Predictions of a model fitted to DFT for real and hypothetical materials:

[ML-r²SCAN+rVV10, without spin-orbit coupling, averaged at 300 K, over all directions] Er3Ga4NiSe3S7 in P63: average effective mass of holes = 4 m_0
[ML-DFT (r2SCAN)] C4H7GaO8 in Ibam: hole effective mass m_h* = 8 m_0
[ML-DFT (r2SCAN)] monoclinic Li₅TcO₆ in C2/m: hole effective mass m_h* = 2.9 m_0
[ML-r²SCAN+rVV10] tetragonal C₁₂H₁₁NO₂S₂ in P4/nmm: hole effective mass m_h* = 6 m_0
[ML-r²SCAN+rVV10] BaGa2GePb2S12 in C2/c: hole effective mass m_h* = 2.2 m_0
[ML-r²SCAN+rVV10] NaCeAgSe3 in P21/m: hole effective mass m_h* = 2.1 m_0
[ML-r²SCAN+U+rVV10] Cs2WCl4O2 in C2/m: hole effective mass m_h* = 3.1 m_0
[ML-r²SCAN+rVV10] monoclinic ordered Mg₀.₅Cd₀.₅S in Cm: hole effective mass m_h* = 1.2 m_0
[ML-DFT (r2SCAN)] KYSiGe2O7 in P1: hole effective mass m_h* = 3.0 m_0
[ML-r²SCAN+U] monoclinic Sr₇TiGa₁₄OsO₃₁ in C2/c: hole effective mass m_h* = 15 m_0
[ML-DFT (r2SCAN)] tetragonal ordered Al₂CTe₀.₁₂₅S₀.₈₇₅ in I4̄: hole effective mass m_h* = 1.4 m_0
[ML-r²SCAN+rVV10] Cs3K3Si3Te3Se2S4 in P-1: hole effective mass m_h* = 2.5 m_0
[ML-DFT (r2SCAN)] La2Y4O9 in Pbam: hole effective mass m_h* = 5 m_0
[ML-DFT (r2SCAN)] In4Cu4SiGeSe12 in P4/n: hole effective mass m_h* = 1.9 m_0
[ML-DFT (r2SCAN)] orthorhombic Al₂SiO₅ in Cmcm: hole effective mass m_h* = 1.7 m_0
[ML-r²SCAN+U] monoclinic ZnTaO₄ in Cm: hole effective mass m_h* = 3 m_0
[ML-r²SCAN+rVV10] monoclinic Sc₃NiBi₂Ir₃S₁₃ in C2/m: hole effective mass m_h* = 1.2 m_0
[ML-r²SCAN+rVV10] Cs2RbAs in P63/mmc: hole effective mass m_h* = 1.9 m_0
[ML-r²SCAN+rVV10] orthorhombic CdAlSbSe in Pca2₁: hole effective mass m_h* = 0.6 m_0
[ML-r²SCAN+rVV10] tetragonal ordered Cd₀.₅Hg₀.₅Te in I4̄2d: hole effective mass m_h* = 0.5 m_0
[ML-r²SCAN+rVV10] KCeNaSe3 in Cc: hole effective mass m_h* = 4 m_0
[ML-DFT (r2SCAN)] triclinic Ca₃Sc₂TiSi₃O₁₃F₂ in P1̄: hole effective mass m_h* = 6 m_0
[ML-r²SCAN+rVV10] monoclinic FrCrMgSe₃ in P2₁/m: hole effective mass m_h* = 1.3 m_0
[ML-r²SCAN+rVV10] trigonal In₃SeCl₇ in P3m1: hole effective mass m_h* = 6 m_0
[ML-r²SCAN+rVV10] triclinic C₇H₂₄NNaO₅S₂ in P1̄: hole effective mass m_h* = 19 m_0
[ML-r²SCAN+U] BaY2CoO5 in Imm2: hole effective mass m_h* = 7 m_0
[ML-DFT (r2SCAN)] Tb2MgS4 in Pca21: hole effective mass m_h* = 0.9 m_0
[ML-DFT (r2SCAN)] cubic FrBa₂NbSe₂O₉ in Pm3̄m: hole effective mass m_h* = 0.9 m_0
[ML-r²SCAN+rVV10] tetragonal CsNa₂PS₄ in I4̄2m: hole effective mass m_h* = 2.4 m_0
[ML-DFT (r2SCAN)] trigonal TlLiTiF₆ in P3: hole effective mass m_h* = 2.4 m_0
[ML-r²SCAN+U] monoclinic LaMnF₆ in P2₁/c: hole effective mass m_h* = 8 m_0
[ML-r²SCAN+rVV10] tetragonal KNbVF₁₂ in I4̄m2: hole effective mass m_h* = 15 m_0